{"formula": "P6_3mc GaN(10-10)/F-43m GaAs(100) junction", "xc": "ML-r2SCAN+rVV10 with HSE06 band edges", "valence band discontinuity ΔEv (positive if higher in GaN) [eV]": -1.57}
{"formula": "P6_322 BaAl2O4(0001)/I-42d ZnSnAs2(110) junction", "xc": "ML-r2SCAN+rVV10 with HSE06 band edges", "valence band discontinuity ΔEv (positive if higher in BaAl2O4) [eV]": -3.03}
{"formula": "P63/mmc InSe(0001) on Cmc21 Bi2GeO5(100)", "xc": "ML-r2SCAN+rVV10 with HSE06 band edges", "valence band discontinuity ΔEv (positive if higher in InSe) [eV]": 2.04}
{"formula": "P4_2/mnm MgF2(101)/P2_1 Te2O5(001) junction", "xc": "ML-r2SCAN+rVV10 with HSE06 band edges", "valence band discontinuity ΔEv (positive if higher in MgF2) [eV]": -2.28}